compound  space group  method  Poisson ratio
MnCa$_{5}$S$_{6}$  C2/m  ML-r²SCAN+U  0.233
Sn$_{4}$Ti$_{3}$ZrMg$_{4}$  P2/m  ML-DFT (r2SCAN)  0.251
delta-Hf$_{3}$Lu$_{4}$O$_{12}$  -  ML-DFT (r2SCAN)  0.296
Ba$_{5}$Se$_{2}$  C2/c  ML-DFT (r2SCAN)  0.286
Sr3LaAs3  P213  ML-DFT (r2SCAN)  0.243
TiHf$_{10}$N$_{9}$  Pm  ML-DFT (r2SCAN)  0.249
SnAg$_{2}$K$_{2}$O$_{4}$  P2/c  ML-r²SCAN+rVV10  0.348
W$_{2}$Pd$_{6}$Ir$_{6}$ZnAl$_{5}$  Immm  ML-DFT (r2SCAN)  0.316